Task: estimate the ML-r2SCAN+rVV10 with HSE06 band edges result for C(100) [Fd-3m] grown on GeTe(11-20) [R3m].
Answer: valence offset (film less substrate) -1.15 eV

Task: estimate the ML-r2SCAN result for TaMn3V35Sn15 (Pca21).
Answer: plasma frequency 1.28 eV

Task: estimate the ML model of a learned potential result for Si0.64Mg0.36O1.133N0.338 glass.
Answer: density 2.66 g/cm³

Task: estimate the ML-r2SCAN result for Ca7Si3N2 (P2/m, No. 10).
Answer: formation energy -0.73 eV per atom

Task: estimate the ML-HSE06 result for K2CuTiO4 (I-4m2, No. 119).
Answer: predicted band gap 3.31 eV

Q: What does ML-r2SCAN+rVV10 with HSE06 band edges give for monolayer Bi2Te3 on Tl(10-10) (remark: this method failed a lab check)?
A: The electron barrier is -0.81 eV.

Q: What does ML-r2SCAN with HSE06 band edges give for La on Ba's site in BaSO4 (Cmcm) (in the growth that favours it most) (remark: further charges may be stable)?
A: The formation energy with Fermi level in mid gap is 0.59 eV.

Q: What does ML-RPBE give for the (1 1 0) face of ThPd2Ca (Fm-3m, No. 225)?
A: The adsorption energy of CH3 by RPBE is 0.63 eV.

Q: What does ML-r2SCAN give for a-ZrO2 covered by crystalline Hf3Al, with 2 O/nm² at the interface (remark: a learned potential made the glass)?
A: The unrelaxed work of separation is 4.30 J/m².

Q: What does ML-r2SCAN+rVV10 give for potassium tetrachloroborate (P2_1/m, No. 11)?
A: The electron effective mass is 0.74 electron masses.

Task: estimate the ML-r2SCAN result for VCoRuSi (F-43m).
Answer: plasma frequency 1.33 eV

Q: What does ML-r2SCAN and HSE06 give for MgW3N6 (R3m, No. 160)?
A: The static dielectric constant is 20.0.